Rough figures, taken from calculations and perturbed at random.

The approximate HSE06 (0/-) CTL below the CBM for a defect pair of F replacing O and a Be vacancy defect (F_O–Vac_Be) in bromellite (beryllia) is 7.62 eV.
Estimated (-/2-) CTL below the CBM for a defect pair of La replacing Hf and an O vacancy defect (La_Hf–Vac_O) in hafnon (hafnium orthosilicate) (approximate HSE06): about 0.88 eV.
As for a defect pair of Li replacing Ga and Li replacing Ga (Li_Ga–Li_Ga) in monoclinic gallia, the (0/-) CTL below the CBM with approximate HSE06 comes out at about 2.51 eV.
The approximate HSE06 prediction for the (0/-) CTL below the CBM of Mg on Hf's site next to Y on Zr's site in HfZrO4 (Pc, an ordered alloy) (remark: the host may rearrange around Mg_Hf–Y_Zr(0)) is about 4.9 eV.
Applied to a defect pair of Al replacing Si and a Si vacancy defect (Al_Si–Vac_Si) in 3C-carborundum (F-43m, cubic) (remark: Al_Si–v_Si(-1) can rearrange into a lower defect; Al_Si–v_Si can rearrange into a lower defect), approximate HSE06 gives the (-/2-) CTL below the CBM as about 0.6 eV.
For a defect pair of B replacing Al and Mg replacing Al (B_Al–Mg_Al) in aluminium nitride, approximate HSE06 gives the (0/-) CTL below the CBM as about 5.16 eV.
In the approximate HSE06 description of N on O's site in alpha-Al2O3 (R-3c), the (+/0) CTL below the CBM is 7.0 eV.
Our approximate HSE06 estimate of the (0/-) CTL below the CBM for C on B's site next to O on N's site in h-BN (P63/mmc) is about 0.6 eV.
